Predictions of a model fitted to DFT for materials that may not exist (not first-principles results).

When the (111) face of Y4ON3 (P4/mmm, no. 123) is calculated with an ML model of the study of adsorption in HSE06+D4 (starting from r²SCAN+rVV10's structures), the adsorption energy of O by HSE06+D4 is -1.06 eV.